Surrogate-model predictions for materials that may not exist.

γ-UO3 (I41/amd, no. 141), Nb_{U}
functional: ML-HSE06 hybrid DFT
remark: further charges may be stable
transition level above valence band (+1/0): 1.44 eV

Sc2S3 (Fddd, no. 70), H_{i}
functional: ML-HSE06 hybrid DFT
remark: further charges may be stable
transition level above valence band (+1/0): 1.97 eV

Sr2MgAlN3 (R-3m), Sr on Mg's site
functional: ML-DD-RSH-CAM
remark: further charges may be stable
transition level above valence band (+1/0): 0.48 eV

RuGa2 (Fddd, no. 70), Ge_{Ga}
functional: ML-r2SCAN with HSE06 band edges
remark: further charges may be stable
transition level above valence band (+1/0): 0.56 eV